Calculated results with some random noise added

A complex of nitrogen replacing a silicon atom and a platinum atom occupying a silicon site in diamond cubic Si (space group Fd-3m) was studied in approximate HSE06, where its E_B (neutral) equals 1.27 eV.
Within approximate HSE06, C at a site normally held by N as a nearest neighbour of substitutional Be on the B site in h-BN (space group P63/mmc) is found to have an equilibrium binding energy at the valence band's top of 0.59 eV.